Task: estimate the ML-r²SCAN result for BaPd2P2(113) surface (P4/mmm).
Answer: vacuum work function 3.46 eV

Task: estimate the ML-r2SCAN+rVV10 with HSE06 band edges result for trigonal HfS2(0001) grown on cubic SrS(100).
Answer: valence-band edge of the film above that of the substrate -1.06 eV